These calculated values have been blurred a little, so none is exact

* h-boron nitride (P63/mmc), defect pair of a B-on-N antisite and N-site O (B_N–O_N): approximate HSE06 association energy (B_N (q = 0) + O_N (q = +1) -> (B_N–O_N) (q = +1), positive if bound) -0.13 eV
* alpha-quartz silicon dioxide (P3221), defect pair of Si-site P and an O-site vacancy (P_Si–V_O): approximate HSE06 association energy (neutral pair from neutral constituents, positive if bound) 1.42 eV
* HfO2 (Pca21), C on O's site next to Ti on Hf's site: approximate HSE06 (remark: the host may rearrange around C_O–Ti_Hf(+4); the host may rearrange around C_O(+4)) association energy (C_O (q = +4) + Ti_Hf (q = 0) -> (C_O–Ti_Hf) (q = +4), positive if bound) 1.26 eV
* β-Si3N4 (P63/m), Al on Si's site next to a vacancy of N: approximate HSE06 association energy (E_F = E_v + E_g/2, positive if bound) 1.19 eV
* α-aluminium oxide (R-3c), defect pair of Al-site C and an Al-site vacancy (C_Al–V_Al): approximate HSE06 (remark: C_Al–v_Al(-4) may not be converged; v_Al can rearrange into a lower defect) association energy (C_Al (q = -1) + V_Al (q = -3) -> (C_Al–V_Al) (q = -4), positive if bound) -0.59 eV
* wurtzite gallium(III) nitride (P63mc), defect pair of Ga-site Li and H in an interstitial position (Li_Ga–H_i): approximate HSE06 association energy (neutral pair from neutral constituents, positive if bound) 4.36 eV
* hexagonal lanthanum(III) oxide, defect pair of La-site Si and La-site Si (Si_La–Si_La): approximate HSE06 (remark: the host may rearrange around Si_La–Si_La(-2)) association energy (Si_La (q = -1) + Si_La (q = -1) -> (Si_La–Si_La) (q = -2), positive if bound) 1.06 eV
* 4H-carborundum (P63mc), defect pair of Si-site Sc and Si-site Sc (Sc_Si–Sc_Si): approximate HSE06 association energy (Sc_Si (q = 0) + Sc_Si (q = 0) -> (Sc_Si–Sc_Si) (q = 0), positive if bound) 0.04 eV
* sinoite (disilicon dinitride oxide), defect pair of N-site C and a N-site vacancy (C_N–V_N): approximate HSE06 (remark: C_N–v_N(0) can rearrange into a lower defect; C_N–v_N can rearrange into a lower defect; v_N can rearrange into a lower defect) association energy (C_N (q = -1) + V_N (q = +1) -> (C_N–V_N) (q = 0), positive if bound) 1.49 eV
* zinc telluride (F-43m), defect pair of Te-site Cl and a Zn-site vacancy (Cl_Te–V_Zn): approximate HSE06 association energy (Cl_Te (q = +1) + V_Zn (q = -1) -> (Cl_Te–V_Zn) (q = 0), positive if bound) 0.89 eV
* β-Ga2O3 (C2/m), Ca on Ga's site next to Cl on O's site: approximate HSE06 association energy (neutral pair from neutral constituents, positive if bound) 4.87 eV
* wurtzite ZnO (P63mc), N on O's site next to Na on Zn's site: approximate HSE06 (remark: the host may rearrange around N_O(+3); a level of Na_Zn may be missing) association energy (N_O (q = +3) + Na_Zn (q = -1) -> (N_O–Na_Zn) (q = +2), positive if bound) 1.92 eV